apatite-type Ba5V3O12F, H interstitial defect by ML-r2SCAN with HSE06 band edges (remark: further charges may be stable) -> acceptor ionization energy (0/-) 4.65 eV
monoclinic H32C21N2O12 (space group P2/m) by ML-DFT-HSE06 -> predicted band-gap energy 3.67 eV
orthorhombic RbCu2TaSe4 (space group Ama2) by ML-DFT-r2SCAN -> G-modulus 10.4 GPa
orthorhombic ErPd2Ge (space group Pnma), Pd and Ge on each other's sites, charge: 0 by ML-DFT-r2SCAN -> antisite pair formation energy (nearby sites) 1.57 eV
boron arsenide (100) (F-43m)/zirconia(110) (Fm-3m) by ML-r2SCAN+rVV10 with HSE06 band edges -> barrier height for holes going from BAs to ZrO2 4.06 eV
monoclinic Nd4Hf4NiGe2O20 (space group C2/c) by ML-DFT-r2SCAN -> ε∞ 5.31
cubic SrMn7Al16O32 (space group P-43m) by ML-DFT-r2SCAN -> E_f -3.00 eV atom⁻¹
Zn(OH)2·H2O (space group P1) by ML-DFT-r2SCAN -> predicted band-gap energy 3.96 eV